According to ML-r2SCAN meta-GGA, Bi1 Nb7 O19 (No. 188) has a mean lattice thermal conductivity with one isotope of each element at 300 K by the Boltzmann equation in r2SCAN of 1.4 W/(m K).
According to ML-r2SCAN meta-GGA, MgIrS2 (P-1) (at 300 K) has an isotopically pure lattice thermal conductivity of 5 W/(m K).
At the ML-r2SCAN meta-GGA level, Ba2CaIn2P4 (C2/m) shows a mean lattice thermal conductivity with one isotope of each element at 300 K by the Boltzmann equation in r2SCAN of 2.1 W/(m K).
According to ML-r2SCAN meta-GGA, O5 Ru1 Sr1 (No. 11) (for T = 300 K) has an isotopically pure lattice thermal conductivity of 1.6 W/(m K).
At the ML-r2SCAN meta-GGA level, B2 Gd1 K3 O6 (No. 58) shows a mean lattice thermal conductivity with one isotope of each element at 300 K by the Boltzmann equation in r2SCAN of 1.0 W/(m K).
According to ML-r2SCAN meta-GGA, Ho1 Mg3 O12 Rh1 Sr6 (No. 36) (for T = 300 K) has an isotopically pure lattice thermal conductivity of 3 W/(m K).
According to ML-r2SCAN+U, Li2 Ni1 O2 (No. 166) (for T = 300 K) has an isotopically pure lattice thermal conductivity of 20 W/(m K).
According to ML-r2SCAN meta-GGA, Ge1 N3 Na2 (No. 2) (for T = 300 K) has an isotopically pure lattice thermal conductivity of 5 W/(m K).
According to ML-r2SCAN+rVV10, S4 Se2 Si3 Sn9 Te6 (No. 17) has a mean lattice thermal conductivity with one isotope of each element at 300 K by the Boltzmann equation in r2SCAN of 0.7 W/(m K).
At the ML-r2SCAN meta-GGA level, Mo1 O6 Rh1 Y1 (No. 14) (for T = 300 K) shows an isotopically pure lattice thermal conductivity of 5 W/(m K).
According to ML-r2SCAN meta-GGA, S4 Sr1 Y2 (No. 62) has a mean lattice thermal conductivity with one isotope of each element at 300 K by the Boltzmann equation in r2SCAN of 2.6 W/(m K).
At the ML-r2SCAN+rVV10 level, Ag3AsS4 (silver tetrathioarsenate) (No. 218) shows a mean lattice thermal conductivity with one isotope of each element at 300 K by the Boltzmann equation in r2SCAN of 0.4 W/(m K).
According to ML-r2SCAN meta-GGA, CaTcAsO6 (P-31c) (at 300 K) has an isotopically pure lattice thermal conductivity of 6 W/(m K).
At the ML-r2SCAN+U level, Ca2 Fe1 Nb1 O6 (No. 14) (for T = 300 K) shows an isotopically pure lattice thermal conductivity of 5 W/(m K).
According to ML-r2SCAN meta-GGA, MgPTe3 (C2/m) (temperature: 300) has a mean lattice thermal conductivity with one isotope of each element at 300 K by the Boltzmann equation in r2SCAN of 2.2 W/(m K).
At the ML-r2SCAN meta-GGA level, Cu1 La2 Nb1 O6 (No. 12) (for T = 300 K) shows an isotopically pure lattice thermal conductivity of 2.8 W/(m K).
At the ML-r2SCAN meta-GGA level, Ca5 P8 (No. 12) (for T = 300 K) shows an isotopically pure lattice thermal conductivity of 5 W/(m K).
According to ML-r2SCAN meta-GGA, As2 O5 Pt1 Sr1 (No. 161) (for T = 300 K) has an isotopically pure lattice thermal conductivity of 1.5 W/(m K).
At the ML-r2SCAN meta-GGA level, Ac1 Na2 S4 Y1 (No. 12) (for T = 300 K) shows an isotopically pure lattice thermal conductivity of 2.2 W/(m K).
According to ML-r2SCAN meta-GGA, Ge1 Na2 S4 Si1 (No. 158) (for T = 300 K) has an isotopically pure lattice thermal conductivity of 1.5 W/(m K).
At the ML-r2SCAN meta-GGA level, Hg1 O8 Tc2 (No. 164) (for T = 300 K) shows an isotopically pure lattice thermal conductivity of 1.1 W/(m K).
At the ML-r2SCAN meta-GGA level, CdAs2 (cadmium diarsenide) (No. 14) (for T = 300 K) shows an isotopically pure lattice thermal conductivity of 4 W/(m K).
According to ML-r2SCAN+rVV10, At3 Ga3 Ge2 Hg4 Te9 (No. 8) (temperature: 300) has a mean lattice thermal conductivity with one isotope of each element at 300 K by the Boltzmann equation in r2SCAN of 0.4 W/(m K).
At the ML-r2SCAN+rVV10 level, Ca3 Mn1 Se3 Sr4 Te5 (No. 13) (for T = 300 K) shows an isotopically pure lattice thermal conductivity of 2.7 W/(m K).